Calculated results with some random noise added

Calculations on a complex of Ga substituting for Si and a Pt atom occupying a Si site in diamond cubic Si (space group Fd-3m) with approximate HSE06 yield a binding energy of the neutral pair of 1.57 eV.
Calculations on Al at a site normally held by La as a nearest neighbour of N substituting for O in hexagonal La2O3 with approximate HSE06 yield a binding energy (positive if they attract) (between neutral defects) of 0.5 eV.
With approximate HSE06, we obtain for the nearest-neighbour pair of Al on the Ga sublattice and the Sn_Ga substitutional defect in β-Ga2O3 a binding energy of the neutral pair of -0.3 eV.
Calculations on C on As's site next to C on As's site in c-BAs with approximate HSE06 yield a Fermi-level-dependent binding energy at the valence band's top of -0.24 eV.
Calculations on a complex of the O vacancy and a vacant O site in θ-Al2O3 (space group C2/m) with approximate HSE06 yield a binding energy (positive if they attract) (between neutral defects) of -0.11 eV.
Calculations on P on the Si sublattice and one H atom in an interstitial position on neighbouring sites in zinc-blende SiGe (space group F-43m) (an ordered alloy) with approximate HSE06 (remark: P_Si–H_i(+2) can rearrange into a lower defect; P_Si(+1) can rearrange into a lower defect) yield a complex binding energy for total charge +2 of -0.33 eV.
Calculations on B on Ga's site next to interstitial Li in zinc-blende GaAs with approximate HSE06 yield a binding energy (positive if they attract) (B_Ga(0) + Li_i(+1) → B_Ga–Li_i(+1)) of -0.29 eV.
Calculations on the F_O-H_i complex in Hf0.5Zr0.5O2 in hafnia's polar orthorhombic form, with Hf and Zr in alternate (001) planes with approximate HSE06 yield a binding energy (Fermi level at mid-gap) of -0.01 eV.
With approximate HSE06, we obtain for the nearest-neighbour configuration of the Ti_Hf substitutional defect and an empty Si lattice site in hafnon (HfSiO4) (remark: the host may rearrange around Ti_Hf–v_Si(+1); a lower state of Ti_Hf–v_Si(+1) may be missing; Ti_Hf–v_Si can rearrange into a lower defect; v_Si(0) can rearrange into a lower defect; v_Si can rearrange into a lower defect) a stabilization energy of the pair in Ti_Hf(+1) + v_Si(0) → Ti_Hf–v_Si(+1) of 2.9 eV.
With approximate HSE06, we obtain for the Al_Zn-In_Zn pair in wurtzite ZnO (space group P63mc) a binding energy (positive if they attract) (between neutral defects) of -0.21 eV.
With approximate HSE06, we obtain for the B monovacancy as a nearest neighbour of substitutional Be on the B site in cubic BN (remark: Be_B–v_B(-4) may not be converged; Be_B–v_B can rearrange into a lower defect; v_B(-3) may not be converged) a binding energy at E_F = the conduction band's bottom of -2.52 eV.
With approximate HSE06, we obtain for S on N's site next to a vacancy of N in wurtzite AlN (space group P63mc) a binding energy (positive if they attract) (S_N(+1) + v_N(+2) → S_N–v_N(+3)) of -0.86 eV.
With approximate HSE06, we obtain for the P-on-Se substitution with the W monovacancy as its nearest neighbour in 2H-WSe2 (space group P63/mmc) (remark: P_Se–v_W(+1) can rearrange into a lower defect; P_Se–v_W can rearrange into a lower defect) a fixed-charge binding energy for P_Se(0) + v_W(0) + h⁺ → P_Se–v_W(+1) of 0.48 eV.
With approximate HSE06, we obtain for the N_O substitutional defect directly beside a vacant O site in cubic Y2O3 (space group Ia-3) an energy gain upon N_O(-1) + v_O(-1) → N_O–v_O(-2) of -0.53 eV.
With approximate HSE06, we obtain for Ca occupying one Hf site immediately neighbouring La at a site normally held by Hf in monoclinic HfO2 (space group P21/c) (remark: the host may rearrange around Ca_Hf–La_Hf(0); the host may rearrange around Ca_Hf(0)) a reaction energy gain for Ca_Hf(0) + La_Hf(0) → Ca_Hf–La_Hf(0) of 1.01 eV.
Calculations on a complex of a single N atom replacing O and B occupying one Si site at nearest-neighbour separation in Si2N2O (space group Cmc21) with approximate HSE06 yield a binding energy (positive if they attract) (B_Si(-1) + N_O(0) → B_Si–N_O(-1)) of 0.18 eV.